{"formula": "Pd(110) contact to ML α-In2Se3 (tetrahedral In down)", "xc": "ML-r2SCAN+rVV10", "work of separation without relaxation [J/m^2]": 1.7}
{"formula": "NbC(100) contact to ML h-BN", "xc": "ML-r2SCAN+rVV10", "work of separation without relaxation [J/m^2]": 0.4}
{"formula": "ZrSiSe contact to ML MoSe2", "xc": "ML-r2SCAN+rVV10", "work of separation without relaxation [J/m^2]": 0.3}
{"formula": "Fe(100) contact to ML ZrSe2", "xc": "ML-r2SCAN+rVV10", "work of separation without relaxation [J/m^2]": 1.6}
{"formula": "1T-TaS2 contact to ML Bi2Se3", "xc": "ML-r2SCAN+rVV10", "work of separation without relaxation [J/m^2]": 0.3}
{"formula": "Co(10-10) contact to ML WSSe (Se side down)", "xc": "ML-r2SCAN+rVV10", "work of separation without relaxation [J/m^2]": 0.9}
{"formula": "Zr(10-10) contact to ML InSe", "xc": "ML-r2SCAN+rVV10", "work of separation without relaxation [J/m^2]": 5.3}
{"formula": "Pt(111) contact to ML GeS", "xc": "ML-r2SCAN+rVV10", "work of separation without relaxation [J/m^2]": 2.3}
{"formula": "V(110) contact to ML HfSe2", "xc": "ML-r2SCAN+rVV10", "work of separation without relaxation [J/m^2]": 2.1}
{"formula": "In(101) contact to ML MoTe2", "xc": "ML-r2SCAN+rVV10", "work of separation without relaxation [J/m^2]": 0.4}
{"formula": "NiSi2(110) contact to ML BiOI", "xc": "ML-r2SCAN+rVV10", "work of separation without relaxation [J/m^2]": 0.3}
{"formula": "CoSi2(111) contact to ML GeS", "xc": "ML-r2SCAN+rVV10", "work of separation without relaxation [J/m^2]": 1.2}
{"formula": "monolayer Sb2Te3 on AuIn2(111)", "xc": "ML-r2SCAN+rVV10", "work of separation without relaxation [J/m^2]": 0.5}
{"formula": "monolayer GeS on Os(10-10)", "xc": "ML-r2SCAN+rVV10", "work of separation without relaxation [J/m^2]": 3.5}
{"formula": "monolayer ZrS3 on Cu(110)", "xc": "ML-r2SCAN+rVV10", "work of separation without relaxation [J/m^2]": 2.0}
{"formula": "monolayer PtS2 on NiSi2(110)", "xc": "ML-r2SCAN+rVV10", "work of separation without relaxation [J/m^2]": 0.5}
{"formula": "Pt3Sn(111) contact to ML ZrS2", "xc": "ML-r2SCAN+rVV10", "work of separation without relaxation [J/m^2]": 1.1}
{"formula": "Fe(100) contact to ML α-In2Se3 (tetrahedral In down)", "xc": "ML-r2SCAN+rVV10", "work of separation without relaxation [J/m^2]": 4.3}
{"formula": "Ir(110) contact to ML Bi2Se3", "xc": "ML-r2SCAN+rVV10", "work of separation without relaxation [J/m^2]": 3.4}
{"formula": "Cd(0001) contact to ML WS2", "xc": "ML-r2SCAN+rVV10", "work of separation without relaxation [J/m^2]": 0.4}
{"formula": "NiSi2(111) contact to ML arsenene", "xc": "ML-r2SCAN+rVV10", "work of separation without relaxation [J/m^2]": 0.7}
{"formula": "monolayer SnSe2 on TiN(110)", "xc": "ML-r2SCAN+rVV10", "work of separation without relaxation [J/m^2]": 3.5}
{"formula": "CuZn(110) contact to ML SnSe", "xc": "ML-r2SCAN+rVV10", "work of separation without relaxation [J/m^2]": 1.0}
{"formula": "monolayer phosphorene on Ni(100)", "xc": "ML-r2SCAN+rVV10", "work of separation without relaxation [J/m^2]": 4.2}
{"formula": "monolayer MoSSe (S side down) on Pb(110)", "xc": "ML-r2SCAN+rVV10", "work of separation without relaxation [J/m^2]": 0.5}
{"formula": "PtTe contact to ML GaSe", "xc": "ML-r2SCAN+rVV10", "work of separation without relaxation [J/m^2]": 0.3}
{"formula": "Cu(110) contact to ML MoSe2", "xc": "ML-r2SCAN+rVV10", "work of separation without relaxation [J/m^2]": 1.0}
{"formula": "Hf(0001) contact to ML SnSe", "xc": "ML-r2SCAN+rVV10", "work of separation without relaxation [J/m^2]": 4.1}
{"formula": "monolayer α-In2Se3 (octahedral In down) on Ti3C2Cl2", "xc": "ML-r2SCAN+rVV10", "work of separation without relaxation [J/m^2]": 0.3}
{"formula": "ZrSiS contact to ML InSe", "xc": "ML-r2SCAN+rVV10", "work of separation without relaxation [J/m^2]": 0.3}
{"formula": "1T-TaSe2 contact to ML BiOBr", "xc": "ML-r2SCAN+rVV10", "work of separation without relaxation [J/m^2]": 0.2}
{"formula": "TaC(100) contact to ML SnS", "xc": "ML-r2SCAN+rVV10", "work of separation without relaxation [J/m^2]": 0.8}